{"formula": "ordered Ba0.2Sr0.8NbO3", "sg": "P4/mmm, #123", "case": "neutral O-site vacancy, O-rich conditions", "xc": "ML-r2SCAN", "formation energy [eV]": 6.54}
{"formula": "Hg1 S1 Se2 Zn2", "sg": "Cmc21, #36", "case": "neutral Hg-site vacancy, Hg-rich conditions", "xc": "ML-r2SCAN", "formation energy [eV]": 2.24}
{"formula": "WO2Cl2 (tungstyl chloride)", "sg": "Cc, #9", "case": "neutral W-site vacancy, W-rich conditions", "xc": "ML-r2SCAN", "formation energy [eV]": 11.76}
{"formula": "O1 Sb3 Y4", "sg": "I-42d, #122", "case": "neutral O-site vacancy, O-rich conditions", "xc": "ML-r2SCAN", "formation energy [eV]": 6.10}
{"formula": "Pd1 Sn1 Ti1", "sg": "Pnma, #62", "case": "neutral Ti-site vacancy, Ti-rich conditions", "xc": "ML-r2SCAN", "formation energy [eV]": 1.70}
{"formula": "Ca4 Dy1 Li3", "sg": "Pmn21, #31", "case": "neutral Li-site vacancy, Li-rich conditions", "xc": "ML-r2SCAN", "formation energy [eV]": 0.58}
{"formula": "Ta3Ti3Tl2In2C2", "sg": "P21/m", "case": "neutral Tl vacancy, Tl-rich", "xc": "ML-r2SCAN", "formation energy [eV]": 1.07}
{"formula": "Co1 Fe1 P2 Pd2", "sg": "P-4m2, #115", "case": "neutral P-site vacancy, P-rich conditions", "xc": "ML-r2SCAN", "formation energy [eV]": 2.58}
{"formula": "Be7 Ca1 Se1 Te7", "sg": "R-3m, #166", "case": "neutral Ca-site vacancy, Ca-rich conditions", "xc": "ML-r2SCAN", "formation energy [eV]": 4.38}
{"formula": "C6 N4 Si6 Sr2 Ti9", "sg": "P-1, #2", "case": "neutral Si-site vacancy, Si-rich conditions", "xc": "ML-r2SCAN", "formation energy [eV]": 0.76}
{"formula": "Cu2 In3 Sn1", "sg": "P4/nmm, #129", "case": "neutral In-site vacancy, In-rich conditions", "xc": "ML-r2SCAN", "formation energy [eV]": 0.68}
{"formula": "Y2O2(SnN2)", "sg": "P-3m1", "case": "neutral O vacancy, O-rich", "xc": "ML-r2SCAN", "formation energy [eV]": 5.02}
{"formula": "Cu1 O1 Se1 Ta1", "sg": "P4/nmm, #129", "case": "neutral Se-site vacancy, Se-rich conditions", "xc": "ML-r2SCAN", "formation energy [eV]": 2.35}
{"formula": "S4 Sn1 Tl4", "sg": "P21/c, #14", "case": "neutral Sn-site vacancy, Sn-rich conditions", "xc": "ML-r2SCAN", "formation energy [eV]": 2.85}
{"formula": "Ge1 Na2 O4 Yb1", "sg": "I-42m, #121", "case": "neutral Yb-site vacancy, Yb-rich conditions", "xc": "ML-r2SCAN", "formation energy [eV]": 2.70}
{"formula": "Ba1 Cu1 S2 Sc1 Se1", "sg": "Cmcm, #63", "case": "neutral Ba-site vacancy, Ba-rich conditions", "xc": "ML-r²SCAN+rVV10", "formation energy [eV]": 5.29}
{"formula": "Li2 Pd1 Se2", "sg": "Cmc21, #36", "case": "neutral Se-site vacancy, Se-rich conditions", "xc": "ML-r2SCAN", "formation energy [eV]": 2.31}
{"formula": "Hg2 Ir1 Na1 O6 Sc2", "sg": "C2/m, #12", "case": "neutral O-site vacancy, O-rich conditions", "xc": "ML-r2SCAN", "formation energy [eV]": 3.73}
{"formula": "B2 Ir2 O7", "sg": "Fd-3m, #227", "case": "neutral O-site vacancy, O-rich conditions", "xc": "ML-r2SCAN", "formation energy [eV]": 3.20}
{"formula": "ZnGe4O9", "sg": "P321", "case": "neutral O vacancy, O-rich", "xc": "ML-r2SCAN", "formation energy [eV]": 3.42}
{"formula": "In1 Ni1 Pd1 Y1", "sg": "F-43m, #216", "case": "neutral Pd-site vacancy, Pd-rich conditions", "xc": "ML-r2SCAN", "formation energy [eV]": 1.05}
{"formula": "Ga2 Ge2 Y1", "sg": "P-3m1, #164", "case": "neutral Ga-site vacancy, Ga-rich conditions", "xc": "ML-r2SCAN", "formation energy [eV]": -0.08}
{"formula": "Bi2O2BrCl", "sg": "P4mm", "case": "neutral O vacancy, O-rich", "xc": "ML-r2SCAN", "formation energy [eV]": 4.12}
{"formula": "CdSnSe", "sg": "Cmme", "case": "neutral Cd vacancy, Cd-rich", "xc": "ML-r²SCAN+rVV10", "formation energy [eV]": 0.52}
{"formula": "Al5 Cu1 Zr1", "sg": "P4/mmm, #123", "case": "neutral Al-site vacancy, Al-rich conditions", "xc": "ML-r2SCAN", "formation energy [eV]": 0.42}
{"formula": "N4 Nb5 O6 Tl5 Y5", "sg": "P3, #143", "case": "neutral O-site vacancy, O-rich conditions", "xc": "ML-r2SCAN", "formation energy [eV]": 6.07}
{"formula": "In2 Li5 Mg1", "sg": "P42/mcm, #132", "case": "neutral Mg-site vacancy, Mg-rich conditions", "xc": "ML-r2SCAN", "formation energy [eV]": 0.88}
{"formula": "Rh5Ir3", "sg": "P4/mmm", "case": "neutral Ir vacancy, Ir-rich", "xc": "ML-r2SCAN", "formation energy [eV]": 1.65}
{"formula": "Ca2 Cr1 Cu1 O6", "sg": "P-1, #2", "case": "neutral Ca-site vacancy, Ca-rich conditions", "xc": "ML-r²SCAN+U", "formation energy [eV]": 9.02}
{"formula": "Ba1 Be1 Ca7 Mn15 P16", "sg": "Cm, #8", "case": "neutral Ca-site vacancy, Ca-rich conditions", "xc": "ML-r²SCAN+rVV10", "formation energy [eV]": 3.62}
{"formula": "B4 Co1 Er1", "sg": "Pbam, #55", "case": "neutral B-site vacancy, B-rich conditions", "xc": "ML-r2SCAN", "formation energy [eV]": 1.94}
{"formula": "Mg3Pd7P4", "sg": "C2/m", "case": "neutral P vacancy, P-rich", "xc": "ML-r2SCAN", "formation energy [eV]": 1.36}